Formula	Symmetry	Method	Volume-normalised absorption cross-section of a small spherical particle in water over 700–1350 nm [μm²/μm³]
barium copper gold silicide (Ba₂CuAu₄Si₃)	P4̄m2, tetragonal	ML-r²SCAN	7.18
Ba2RhCo	P21/m	ML-r²SCAN	5.57
Sc-Co-Ga compound Sc₆CoGa₂	P6̄2m, hexagonal	ML-r²SCAN	6.36
titanium aluminum cobalt phosphide (Ti₁₆Al₅CoP₂)	P2/m, monoclinic	ML-r²SCAN	4.57
Y-Ir-Au compound Y₂Ir₃Au	P6₃/mmc, hexagonal	ML-r²SCAN	4.16
Sr₂Sc₄Sb₃O₂	I4/mmm, tetragonal	ML-r²SCAN	10.0
Hf2BiAs	P4mm	ML-r²SCAN	5.73
Nb₇CuMo₅RuRh	Cmcm, orthorhombic	ML-r²SCAN	2.89